Rough figures, taken from calculations and perturbed at random.

The table lists the approximate r2SCAN meta-GGA upper bound on the migration barrier (in all three dimensions) for C interstitial migration in hexagonal BN (P6_3/mmc, 2- charge state) as about 2.7 eV.
The approximate r²SCAN+rVV10 with HSE06 band edges value of the conduction offset (film less substrate) for hexagonal CdSe (10-10) covered by SrS (100) is 0.6 eV.
The approximate PBE0 binding energy (positive if they attract) (Nb_Hf(+1) + Sc_Hf(0) → Nb_Hf–Sc_Hf(+1)) for Nb substituting for Hf paired with Sc substituting for Hf (Nb_Hf–Sc_Hf) in monoclinic HfO2 (P2_1/c) is 0.2 eV.
Approximate HSE06 hybrid DFT puts the binding energy (positive if they attract) (Fermi level at the valence band's top) for an Al substitutional paired with a Pt substitutional (Al_Si–Pt_Si) in c-Si at about 1.33 eV.
We report the approximate r2SCAN meta-GGA shift of the band offsets (Ge less Si) for C substituting for Ge or Si at the Ge/Si(001) heterointerface (at a coverage of 1.69 × 10¹⁴ atoms cm⁻²) as 0.0 eV.
[approximate HSE06 hybrid DFT] The migration barrier (within the (0 0 1) plane) for K interstitial migration in corundum Al2O3 (R-3c, 1+ charge state) is 2.82 eV.
Within approximate HSE06 + SOC, the segregation energy from the bulk for B for Ge in the film (site 5, with 3 Ti, 2 Ge and 1 Si as neighbours) at a contact of amorphous Ti0.33(Si,Ge)0.67 on Si0.5Ge0.5, sample 4 comes to about 0.0 eV.
